Crystal  Symmetry  Case  Functional  IP [eV]
LaCuBi2O8  P-1  (100)-oriented surface, from the bulk band edges  ML-HSE06 hybrid DFT  7.34
zinc thiochromite (ZnCr2S4)  C2/m  (20-1)-oriented surface, from the bulk band edges  ML-r2SCAN meta-GGA  5.72
La3TaO7  Cmcm  (011) surface, from the bulk band edges  ML-HSE06 hybrid DFT  6.70
BeSi3B21P3  Pm  (001)-oriented surface, from the bulk band edges  ML-r2SCAN meta-GGA  5.57
BaCdSiTe4  Ama2  (100)-oriented surface, from the bulk band edges  ML-HSE06 hybrid DFT  5.07
Cu9O2(PO4)4(OH)2  P-1  (100)-oriented surface, from the bulk band edges  ML-HSE06 hybrid DFT  7.88
ZnGeCl6  R-3  (01-12)-oriented surface, from the bulk band edges  ML-HSE06 hybrid DFT  8.87
In(SeH)Se  Cc  (101)-oriented surface, from the bulk band edges  ML-r2SCAN meta-GGA  6.00